A fitted model's guesses for materials that may not exist (not simulated directly)

## Sr-Zn-In compound Sr6ZnIn3 in P2_1/m
ML-r²SCAN results
intraband plasma frequency: 1.54 eV